# A fitted model's guesses for known or invented materials (not calculations)

Within ML-r2SCAN+rVV10 with HSE06 band edges, P6/mmm LaCu2(10-11) on P63/mmc WSe2(0001) (remark: this method failed a lab check) is found to have a barrier height Φ$_{Bn}$ of 0.42 eV.
Within ML-r2SCAN+rVV10 with HSE06 band edges, a NiGe(101)/BaCu$_{2}$S$_{2}$(001) stack (remark: this method failed a lab check) is found to have a barrier height Φ$_{Bn}$ of 1.39 eV.
a CoSi$_{2}$(111)/CdSnAs$_{2}$(101) stack was studied in ML-r2SCAN+rVV10 with HSE06 band edges (remark: this method failed a lab check), where its barrier height Φ$_{Bn}$ equals -0.15 eV.
Within ML-r2SCAN+rVV10 with HSE06 band edges, P63/mmc NbSe2(0001) on P21/c ZnAs2(100) (remark: this method failed a lab check) is found to have a barrier height Φ$_{Bn}$ of 0.75 eV.